* Ni2In3 on Si(110): ML-r2SCAN with HSE06 band edges (remark: this method failed a lab check) Ec − EF at the interface 0.56 eV
* Pt₃Sn/SiGe(110) contact: ML-r2SCAN with HSE06 band edges (remark: this method failed a lab check) Ec − EF at the interface 0.80 eV
* nickel monosilicide/4H-SiC(000-1) contact: ML-r2SCAN with HSE06 band edges (remark: this method failed a lab check) Ec − EF at the interface 1.70 eV
* Rh₂Sn/gallium phosphide (100) contact: ML-r2SCAN with HSE06 band edges (remark: this method failed a lab check) Ec − EF at the interface 1.32 eV
* HfNi₂Si₂/zinc selenide (001) contact: ML-r2SCAN with HSE06 band edges (remark: this method failed a lab check) Ec − EF at the interface 1.20 eV
* AuCu/gallium arsenide (100) contact: ML-r2SCAN with HSE06 band edges (remark: this method failed a lab check) Ec − EF at the interface 0.75 eV
* ZrIr₃/silicon(111) contact, with segregated P: ML-r2SCAN with HSE06 band edges (remark: this method failed a lab check) Ec − EF at the interface 0.53 eV
* Ta₂AlC/4H-SiC(000-1) contact: ML-r2SCAN with HSE06 band edges (remark: this method failed a lab check) Ec − EF at the interface 0.32 eV
* HfPd₃/AlGaN₂(10-10) contact: ML-r2SCAN with HSE06 band edges (remark: this method failed a lab check) Ec − EF at the interface 1.83 eV
* ZrPt3 on GaAs(110): ML-r2SCAN with HSE06 band edges (remark: this method failed a lab check) Ec − EF at the interface 0.58 eV
* niobium dihydride/SiGe(110) contact: ML-r2SCAN with HSE06 band edges (remark: this method failed a lab check) Ec − EF at the interface 0.58 eV
* erbium dihydride/SiGe(100) contact: ML-r2SCAN with HSE06 band edges (remark: this method failed a lab check; 4f levels left out) Ec − EF at the interface 0.33 eV
* bismuth/aluminum nitride (000-1) contact: ML-r2SCAN with HSE06 band edges (remark: this method failed a lab check) Ec − EF at the interface 3.38 eV
* nickel monophosphide/germanium(100) contact: ML-r2SCAN with HSE06 band edges (remark: this method failed a lab check) Ec − EF at the interface 0.59 eV
* niobium diboride/silicon(111) contact: ML-r2SCAN with HSE06 band edges (remark: this method failed a lab check) Ec − EF at the interface 0.51 eV
* YAg on AlN(000-1): ML-r2SCAN with HSE06 band edges (remark: this method failed a lab check) Ec − EF at the interface 2.11 eV
* nickel antimonide/F-terminated diamond(111) contact: ML-r2SCAN with HSE06 band edges (remark: this method failed a lab check) Ec − EF at the interface 1.10 eV
* pentatantalum trisilicide/InGaP₂(110) contact: ML-r2SCAN with HSE06 band edges (remark: this method failed a lab check) Ec − EF at the interface 0.77 eV
* Hf5Ga3 on AlN(10-10): ML-r2SCAN with HSE06 band edges (remark: this method failed a lab check) Ec − EF at the interface 2.41 eV
* PdBi2 on AlGaSb2(001): ML-r2SCAN with HSE06 band edges (remark: this method failed a lab check) Ec − EF at the interface 0.55 eV
* HfSn on SiGe(001): ML-r2SCAN with HSE06 band edges (remark: this method failed a lab check) Ec − EF at the interface 0.53 eV
* niobium disilicide/H-terminated diamond(100) contact: ML-r2SCAN with HSE06 band edges (remark: this method failed a lab check) Ec − EF at the interface 4.87 eV
* Zr₅Si₃/AlGaN₂(000-1) contact: ML-r2SCAN with HSE06 band edges (remark: this method failed a lab check) Ec − EF at the interface 1.73 eV
* Pt₇Cu/gallium arsenide (100) contact: ML-r2SCAN with HSE06 band edges (remark: this method failed a lab check) Ec − EF at the interface 0.70 eV
* scandium monosilicide/H-terminated diamond(110) contact: ML-r2SCAN with HSE06 band edges (remark: this method failed a lab check) Ec − EF at the interface 4.62 eV
* barium/aluminum nitride (0001) contact: ML-r2SCAN with HSE06 band edges (remark: this method failed a lab check) Ec − EF at the interface 1.82 eV
* zirconium/F-terminated diamond(100) contact: ML-r2SCAN with HSE06 band edges (remark: this method failed a lab check) Ec − EF at the interface 0.56 eV
* MgEr/AlGaAs₂(001) contact: ML-r2SCAN with HSE06 band edges (remark: this method failed a lab check; 4f levels left out) Ec − EF at the interface 0.52 eV
* YPb₂/zinc oxide (0001) contact: ML-r2SCAN with HSE06 band edges (remark: this method failed a lab check) Ec − EF at the interface -0.63 eV
* ErAu/InGaP₂(001) contact: ML-r2SCAN with HSE06 band edges (remark: this method failed a lab check; 4f levels left out) Ec − EF at the interface 0.49 eV
* Hf₂Ga₃/diamond(110) contact: ML-r2SCAN with HSE06 band edges (remark: this method failed a lab check) Ec − EF at the interface 4.28 eV
* niobium monoboride/germanium(100) contact: ML-r2SCAN with HSE06 band edges (remark: this method failed a lab check) Ec − EF at the interface 0.57 eV